# Learned estimates of DFT results for materials that may not exist

trigonal Mg2CuAgBi2 [P3m1] | ML-r2SCAN+rVV10 (remark: without LO-TO splitting) | highest zone-center phonon 209 cm-1
β-Al0.75In0.5Ga0.75O3/β-Ga0.5Al1.5O3 heterostructure grown on β-Al0.75In0.25GaO3(010) | an ML model of a dielectric-dependent hybrid + spin-orbit coupling (remark: this method failed a lab check) | electron barrier from the first layer into the second 1.53 eV
monoclinic Pt2VSe3 [P21/m], neutral vanadium-site vacancy (v_{V}), under vanadium-rich conditions | ML-r2SCAN | formation energy 3.73 eV
monoclinic La2NiMnO6 | ML-r2SCAN+U and HSE06 | electronic permittivity 5.72
monoclinic Ga2O3 [C2/m], substitutional Cd on the Ga site (Cd_{Ga}), at the chemical potential limit most favorable to the defect | ML-r2SCAN with HSE06 band edges (remark: further charges may be stable) | formation energy with Fermi level in mid gap 2.04 eV
orthorhombic ScAlO3 [Cmc21], substitutional vanadium on the Sc site | ML-HSE06 (remark: further charges may be stable) | transition level above valence band (0/-1) 4.40 eV
hexagonal Hf2AlN [P63/mmc], Al_Hf + Hf_Al antisite pair, charge: 0 | ML-r2SCAN | energy to exchange two nearby atoms 3.17 eV
melt-quenched amorphous Sc0.64Ti0.23La0.13Ox | ML-r2SCAN+rVV10 (remark: a learned potential made the glass) | Young's modulus 125 GPa
SrNd2Ga2O7 [P42/mnm], (110) surface | ML-r2SCAN (remark: 4f levels left out) | ionization potential 5.39 eV
β-LiAsSe2 | ML-r2SCAN | electron effective mass 0.34 m_e
Ge0.90625Si0.09375/Si0.4375Ge0.46875Sn0.09375 heterostructure grown on Ge0.9Sn0.1(001) | ML-HSE06 + spin-orbit coupling (remark: this method failed a lab check) | electron barrier from the first layer into the second -0.13 eV
TiV on top of Al2O3 | ML-r2SCAN (remark: a learned potential made the glass; this method failed a lab check) | effective work function 3.71 eV
tetragonal Ba3Sn3N4 [P4/nmm] | ML-r2SCAN | estimated band gap 0.00 eV
InP/Al0.3125Ga0.6875As0.125Sb0.875 heterostructure grown on InP(001) | ML-HSE06 + spin-orbit coupling (remark: this method failed a lab check) | electron barrier from the first layer into the second 0.65 eV
rhombohedral Y3CoO6 [R-3] | ML-HSE06 | electronic permittivity 4.03
melt-quenched amorphous silicon aluminum titanium scandium oxynitride (Si0.52Al0.36Ti0.08Sc0.04O1.096N0.47) | an ML model of a learned potential | density 2.81 g/cm³
film of SrHCl(001) on Ho(0001), coincidence cell 4 | ML-r2SCAN+rVV10 (remark: this method failed a lab check) | work of separation 0.89 J/m²
cubic NaSrZrSbO6 [F-43m], Na-site vacancy (V_{Na}) | ML-DD-RSH-CAM (remark: further charges may be stable) | transition level above valence band (+1/0) 0.99 eV
BaSrNb2O7 [Immm], (001) surface, from the bulk band edges | ML-r2SCAN | ionization potential 4.48 eV
orthorhombic CuSeO4 [C2221] | ML-r2SCAN+U | formation energy -0.73 eV/atom
rhombohedral Cs2Dy2SeS3 [R-3m] | ML-r2SCAN+rVV10 | bulk modulus 47.7 GPa
melt-quenched amorphous InNbAlOx (In:Nb:Al = 79:12:9) | ML-r2SCAN+rVV10 (remark: a learned potential made the glass) | Young's modulus 107 GPa
triclinic Na3AgPu2Se6 [P-1] | ML-HSE06 | estimated band gap 0.71 eV
rhombohedral La4SnS3 [R-3m] | ML-r2SCAN+rVV10 | estimated band gap 0.00 eV
orthorhombic Sr6IrPt [Amm2] | ML-r2SCAN | shear modulus 12.7 GPa
LiZn2Ga [Pmmn], (001) surface | ML-r2SCAN | surface energy 0.69 J/m2
tetragonal CaHgAs2P2(210) surface [P41212] | ML-r2SCAN | surface energy 0.52 J/m2
a-Ni–Zr–Al–Si (59 at.% Ni, 14 at.% Zr, 13 at.% Al and 14 at.% Si) | ML-r2SCAN (remark: a learned potential made the glass; the modulus is about 15% above a fully relaxed glass's) | Young's modulus 131 GPa
orthorhombic LiGaTeS [I212121] | ML-r2SCAN+rVV10 | electron effective mass 0.46 m_e
tetragonal Ru14Ir [P42/mnm] | ML-r2SCAN | bulk modulus 341 GPa
P63/mmc MoS2(0001) on P4/nmm Ba2OTe(001) | ML-r2SCAN+rVV10 (remark: this method failed a lab check) | work of separation 0.35 J/m²
orthorhombic La2WN4(021) surface [Pnma] | ML-r2SCAN | surface energy 1.07 J/m2